Q: What does ML-r2SCAN+rVV10 with HSE06 band edges give for Eu substituting for Cd in Cd4Se3S in Pmn21, No. 31 (in the growth that favours it most) (remark: further charges may be stable)?
A: The formation energy in the +1 charge state with the Fermi level at the valence band maximum is 0.56 eV.

Task: estimate the ML-r2SCAN+rVV10 with HSE06 band edges result for interstitial H in Cu2CdGeTe4 in I-42m (in the growth that favours it most) (remark: further charges may be stable).
Answer: formation energy in the +1 charge state with the Fermi level at the valence band maximum 1.43 eV

Task: estimate the ML-r2SCAN with HSE06 band edges result for a vacant S site in AgGaTeS in I212121, No. 24 (in the growth that favours it most) (remark: further charges may be stable).
Answer: formation energy in the +1 charge state with the Fermi level at the valence band maximum 1.47 eV

Task: estimate the ML-r2SCAN with HSE06 band edges result for Al on Hf's site in BaHfGe3O9 in P3m1 (in the growth that favours it most) (remark: further charges may be stable).
Answer: formation energy in the +1 charge state with the Fermi level at the valence band maximum 1.16 eV

Task: estimate the ML-r2SCAN with HSE06 band edges result for an interstitial H atom in Ba4Nb2SeO12 in R3m, No. 160 (in the growth that favours it most) (remark: further charges may be stable).
Answer: formation energy in the +1 charge state with the Fermi level at the valence band maximum -1.76 eV

Task: estimate the ML-r2SCAN+rVV10 with HSE06 band edges result for antisite Se on the W sublattice in WSeO in P-6m2, No. 187 (in the growth that favours it most) (remark: further charges may be stable).
Answer: formation energy in the +1 charge state with the Fermi level at the valence band maximum 4.10 eV

Q: What does ML-r2SCAN+rVV10 with HSE06 band edges give for Sn substituting for Bi in BiPS4 in Ibca, No. 73 (in the growth that favours it most) (remark: further charges may be stable)?
A: The formation energy in the +1 charge state with the Fermi level at the valence band maximum is -0.54 eV.

Q: What does ML-r2SCAN with HSE06 band edges give for Ca substituting for Cu in NdCuS2 in P21/c, No. 14 (in the growth that favours it most) (remark: further charges may be stable)?
A: The formation energy in the +1 charge state with the Fermi level at the valence band maximum is 1.03 eV.

Task: estimate the ML-r2SCAN with HSE06 band edges result for Cl on O's site in LuTaO4 in I41/a (in the growth that favours it most) (remark: further charges may be stable).
Answer: formation energy in the +1 charge state with the Fermi level at the valence band maximum -1.58 eV

Q: What does ML-r2SCAN+rVV10 with HSE06 band edges give for an interstitial Ca atom in AgInP2Se6 in P-31c, No. 163 (in the growth that favours it most) (remark: further charges may be stable)?
A: The formation energy in the +1 charge state with the Fermi level at the valence band maximum is 1.48 eV.

Q: What does ML-r2SCAN with HSE06 band edges give for Yb substituting for Li in LiBeP in P4/nmm, No. 129 (in the growth that favours it most) (remark: further charges may be stable)?
A: The formation energy in the +1 charge state with the Fermi level at the valence band maximum is -0.04 eV.

Task: estimate the ML-r2SCAN with HSE06 band edges result for Se substituting for As in BaZn2As2 in Pnma, No. 62 (in the growth that favours it most) (remark: further charges may be stable).
Answer: formation energy in the +1 charge state with the Fermi level at the valence band maximum 0.59 eV

Q: What does ML-r2SCAN with HSE06 band edges give for Cu substituting for Mg in Mg3BeNb2O9 in P-3m1, No. 164 (in the growth that favours it most) (remark: further charges may be stable)?
A: The formation energy in the +1 charge state with the Fermi level at the valence band maximum is -1.04 eV.

Q: What does ML-r2SCAN with HSE06 band edges give for Pd substituting for P in RuSi4P4 in P1, No. 1 (in the growth that favours it most) (remark: further charges may be stable)?
A: The formation energy in the +1 charge state with the Fermi level at the valence band maximum is 1.23 eV.

Task: estimate the ML-r2SCAN+rVV10 with HSE06 band edges result for Br substituting for Se in Ba2BiInSe5 in Cmc21, No. 36 (in the growth that favours it most) (remark: further charges may be stable).
Answer: formation energy in the +1 charge state with the Fermi level at the valence band maximum -0.56 eV

Q: What does ML-r2SCAN with HSE06 band edges give for Al on Be's site in Be2Sn2As3P in C2 (in the growth that favours it most) (remark: further charges may be stable)?
A: The formation energy in the +1 charge state with the Fermi level at the valence band maximum is -0.18 eV.

Task: estimate the ML-r2SCAN with HSE06 band edges result for Fe on Mg's site in MgCO3 in R3c (in the growth that favours it most) (remark: further charges may be stable).
Answer: formation energy in the +1 charge state with the Fermi level at the valence band maximum -2.29 eV

Task: estimate the ML-r2SCAN with HSE06 band edges result for Pb on Tl's site in Tl2O3 in Pnma (in the growth that favours it most) (remark: further charges may be stable).
Answer: formation energy in the +1 charge state with the Fermi level at the valence band maximum -0.90 eV

Task: estimate the ML-r2SCAN with HSE06 band edges result for K substituting for Ba in BaZrN2 in P4/nmm, No. 129 (in the growth that favours it most) (remark: further charges may be stable).
Answer: formation energy in the +1 charge state with the Fermi level at the valence band maximum 2.36 eV

Q: What does ML-r2SCAN+rVV10 with HSE06 band edges give for Co substituting for Cd in Mg2CdTe3 in Cc, No. 9 (in the growth that favours it most) (remark: further charges may be stable)?
A: The formation energy in the +1 charge state with the Fermi level at the valence band maximum is 0.45 eV.

Task: estimate the ML-r2SCAN with HSE06 band edges result for Zr on Dy's site in Li3DySb2 in P-3m1 (in the growth that favours it most) (remark: further charges may be stable).
Answer: formation energy in the +1 charge state with the Fermi level at the valence band maximum 0.55 eV

Q: What does ML-r2SCAN+rVV10 with HSE06 band edges give for Zr substituting for Ho in RbHoS2 in R-3m, No. 166 (in the growth that favours it most) (remark: further charges may be stable)?
A: The formation energy in the +1 charge state with the Fermi level at the valence band maximum is -2.14 eV.

Task: estimate the ML-r2SCAN+rVV10 with HSE06 band edges result for the Bi self-interstitial in Bi2Se3 in Pnma, No. 62 (in the growth that favours it most) (remark: further charges may be stable).
Answer: formation energy in the +1 charge state with the Fermi level at the valence band maximum 0.68 eV

Q: What does ML-r2SCAN+rVV10 with HSE06 band edges give for interstitial Li in PrCdCuSe2S in I4/mmm (in the growth that favours it most) (remark: further charges may be stable)?
A: The formation energy in the +1 charge state with the Fermi level at the valence band maximum is 0.14 eV.

Q: What does ML-r2SCAN+rVV10 with HSE06 band edges give for P substituting for S in CsSmSiS4 in P212121, No. 19 (in the growth that favours it most) (remark: further charges may be stable)?
A: The formation energy in the +1 charge state with the Fermi level at the valence band maximum is 0.37 eV.

Q: What does ML-r2SCAN with HSE06 band edges give for Br substituting for S in CsCu3S2 in C2/m, No. 12 (in the growth that favours it most) (remark: further charges may be stable)?
A: The formation energy in the +1 charge state with the Fermi level at the valence band maximum is 0.95 eV.

Q: What does ML-r2SCAN with HSE06 band edges give for a vacant Cl site in TbIn2O4Cl in Cmcm, No. 63 (in the growth that favours it most) (remark: further charges may be stable)?
A: The formation energy in the +1 charge state with the Fermi level at the valence band maximum is -2.22 eV.

Task: estimate the ML-r2SCAN with HSE06 band edges result for Te substituting for F in ZrF4 in P21/c, No. 14 (in the growth that favours it most) (remark: further charges may be stable).
Answer: formation energy in the +1 charge state with the Fermi level at the valence band maximum -1.14 eV

Task: estimate the ML-r2SCAN with HSE06 band edges result for Cl substituting for O in Bi3SbO7 in P-1, No. 2 (in the growth that favours it most) (remark: further charges may be stable).
Answer: formation energy in the +1 charge state with the Fermi level at the valence band maximum 0.03 eV

Q: What does ML-r2SCAN+rVV10 with HSE06 band edges give for Te on Sb's site in La3SbS6 in Cmc21 (in the growth that favours it most) (remark: further charges may be stable)?
A: The formation energy in the +1 charge state with the Fermi level at the valence band maximum is 0.07 eV.

Q: What does ML-r2SCAN with HSE06 band edges give for interstitial H in BiSc(BO3)2 in R-3 (in the growth that favours it most) (remark: further charges may be stable)?
A: The formation energy in the +1 charge state with the Fermi level at the valence band maximum is -1.09 eV.

Q: What does ML-r2SCAN+rVV10 with HSE06 band edges give for Nd substituting for Cd in CdIn4P4Se in R3m, No. 160 (in the growth that favours it most) (remark: further charges may be stable)?
A: The formation energy in the +1 charge state with the Fermi level at the valence band maximum is 0.61 eV.